Properties predicted by machine learning for possibly hypothetical materials.

CH$_{3}$CeO$_{7}$S (space group P4$_{1}$, tetragonal) (at T = 300 K) was studied in ML-r2SCAN+U, where its lattice contribution to the thermal conductivity equals 1.27 W m-1 K-1.